| Compound | Symmetry | Theory | Result |
|---|---|---|---|
| PdAuF5 | No. 2 | ML-r2SCAN meta-GGA | static dielectric constant 6.00 |
| Zr4Al4Zn7Ge | No. 11 | ML-r2SCAN meta-GGA | bulk resistivity at room temperature 28.8 micro-ohm cm |